Estimates, from a fitted model

Columns: ML-estimated static dielectric constant ε_s; ML-estimated incompressibility [GPa]; ML-estimated average volume per atom [Å³]; ML-estimated band gap [eV]; ML-estimated shear modulus [GPa]
Al3MnO28S3Y9 | 10.7 137 12.28 4.81 55
PbZr0.59Ti0.41O3 | 246 99 13.70 3.60 42.5
Gd0.05La0.95YbO3 | 25.3 140 14.75 4.11 65
GdS2SbTe | 40.6 42.7 26.5 0.88 21.5
K0.1Na0.9Cl | 5.7 24.5 23.3 8.28 13.8
Sn2SN2 | 19.4 110 15.55 1.71 59
MgTiNb2O8 | 24.9 164 11.31 3.63 72
CLi6O7Y2 | 11.8 84 10.34 5.29 51
Ge2MgO5 | 9.7 166 10.51 5.11 83
Zn3As1.92P0.08O12H8 | 7.1 47.9 10.17 4.73 21.0
Ba3EuNb3O12 | 39.2 119 14.53 3.38 61
S6SiSrTe | 12.3 32.7 24.4 2.48 15.7
Sr2Cu0.94Zn0.06Ge2O7 | 8.8 87 14.86 3.00 36.4
Ge2Br2O | 11.8 14.6 25.9 2.85 9.0
CaNi3O12Ti4 | 56 206 10.07 2.25 105
MnO6SeTe (space group P2_12_12) | 9.5 52 13.83 2.93 28.4
B3BiS6 | 12.5 20.3 20.4 2.19 14.0
CORbS | 6.0 16.6 21.8 3.51 7.1
HoTaTiS6 | 42.5 53 20.7 0.74 29.3
Ge3O9SnZn (space group P-6c2) | 7.8 127 13.30 4.58 47.8
Ga2Ge4Hg3O14 | 10.9 120 12.35 3.30 42.8
ScP0.2V0.8O4 | 14.5 159 11.89 3.45 48.7
SnCl4 (space group I4/mmm) | 4.85 8.3 31.7 4.60 4.86
CaNb2O9Sr3 | 32.8 124 13.88 3.88 70
ClO3SmZr | 15.1 106 15.78 4.75 51
H5K2MgRb | 7.5 18.7 18.53 4.39 14.3
MgNa2O12P4 | 6.3 61 11.88 7.87 37.4
B6C2Ca9O20 | 9.2 86 12.00 6.20 36.0
Bi6MoO12 | 56 64 15.60 2.69 30.3
LiN | 10.2 47.1 9.28 1.99 36.8
Mn4B6SeO12 (space group I-43m) | 8.0 181 10.14 5.05 76
Cd0.3F2Pb0.7 | 23.3 62 15.64 5.34 23.6